Learned estimates of DFT results for possibly hypothetical materials (not simulated directly):

Q: What does ML-r2SCAN meta-GGA give for Tc5Mo3Zr4 in P-6m2?
A: The unscreened plasma energy of free electrons is 3.38 eV.

Task: estimate the ML-r2SCAN meta-GGA result for Pd10Sn3Al7Sr2Ba9 in Cmm2.
Answer: cohesive energy 3.89 eV/atom